Calculated results with some random noise added

| Compound | Space group | Case | Method | Remark | ε(-4/-5) − E_v [eV] |
|---|---|---|---|---|---|
| o-HfO2 | Pca2_1, no. 29 | Ta–Y defect pair (Ta_Hf–Y_Hf) | approximate HSE06 | some electrons of Ta_Hf–Y_Hf(-4) may be the host's own; some electrons of Ta_Hf–Y_Hf(-5) may be the host's own; Ta_Hf–Y_Hf(-5) may not be converged | 4.97 |